Surrogate-model predictions for known or invented materials.

With ML-DFT (r2SCAN), we obtain for PtTaCr4 (F-43m) a Q_LSP (−ε′/ε″) at 633 nm of 0.05. With ML-DFT (r2SCAN), we obtain for Li₃N₂ (R3̄m, no. 166) a Q_LSP (−ε′/ε″) at 633 nm of 0.75. With ML-DFT (r2SCAN), we obtain for Hf₂Zn₂Sc₃ (Cmcm, no. 63) a Q_LSP (−ε′/ε″) at 633 nm of 0.05. With ML-DFT (r2SCAN), we obtain for LaPd2In2 (P4/nmm) a Q_LSP (−ε′/ε″) at 633 nm of 0.71. Calculations on Ca6In35Si3Ge6 (P63/mmc) with ML-DFT (r2SCAN) yield a Q_LSP (−ε′/ε″) at 633 nm of 0.97. With ML-DFT (r2SCAN), we obtain for Ba₂PdMg₂ (C2/m, no. 12) a Q_LSP (−ε′/ε″) at 633 nm of 0.66. Calculations on BaPdCr₃ (Cmcm, no. 63) with ML-DFT (r2SCAN) yield a Q_LSP (−ε′/ε″) at 633 nm of 0.04. Calculations on Ba₂SrZn₂ (Cmmm, no. 65) with ML-DFT (r2SCAN) yield a Q_LSP (−ε′/ε″) at 633 nm of 1.04. With ML-DFT (r2SCAN), we obtain for Mg2Zr2ScGa (R3m) a Q_LSP (−ε′/ε″) at 633 nm of 0.15. With ML-DFT (r2SCAN), we obtain for Cs₂Au₄Ge (Cmm2, no. 35) a Q_LSP (−ε′/ε″) at 633 nm of 0.04. With ML-DFT (r2SCAN), we obtain for La21S8 (I4/m) a Q_LSP (−ε′/ε″) at 633 nm of 0.58. Calculations on Y₃Ti₆Ga₄₃Pt₃ (C2/m, no. 12) with ML-DFT (r2SCAN) yield a Q_LSP (−ε′/ε″) at 633 nm of 0.13. Calculations on In₃Ir (Immm, no. 71) with ML-DFT (r2SCAN) yield a Q_LSP (−ε′/ε″) at 633 nm of 0.05. Calculations on Ni₂PtAl₄ (P3̄, no. 147) with ML-DFT (r2SCAN) yield a Q_LSP (−ε′/ε″) at 633 nm of 0.12. With ML-DFT (r2SCAN), we obtain for ZnTaGa₃ (P2₁/m, no. 11) a Q_LSP (−ε′/ε″) at 633 nm of 0.00. With ML-DFT (r2SCAN), we obtain for CrPd8 (I4/mmm) a Q_LSP (−ε′/ε″) at 633 nm of 0.79. With ML-DFT (r2SCAN), we obtain for Dy₃SnPd₁₀Au₃ (Fm3̄m, no. 225) a Q_LSP (−ε′/ε″) at 633 nm of 0.10. Calculations on Pd5Bi6 (Immm) with ML-DFT (r2SCAN) yield a Q_LSP (−ε′/ε″) at 633 nm of 0.51. Calculations on Ca18Zn8Ga3Fe6Rh6 (Immm) with ML-DFT (r2SCAN) yield a Q_LSP (−ε′/ε″) at 633 nm of 0.31. With ML-DFT (r2SCAN), we obtain for CaAu2Ga4 (P42/mnm) a Q_LSP (−ε′/ε″) at 633 nm of 0.44. Calculations on Ta₅Ni (Cmmm, no. 65) with ML-DFT (r2SCAN) yield a Q_LSP (−ε′/ε″) at 633 nm of 0.33. Calculations on LaZn₂Ga (P6₃/mmc, no. 194) with ML-DFT (r2SCAN) yield a Q_LSP (−ε′/ε″) at 633 nm of 0.14. With ML-DFT (r2SCAN), we obtain for P5Cu2Zn5 (C2/m) a Q_LSP (−ε′/ε″) at 633 nm of 0.04. Calculations on Sc₂RhZn (Fm3̄m, no. 225) with ML-DFT (r2SCAN) yield a Q_LSP (−ε′/ε″) at 633 nm of 0.12.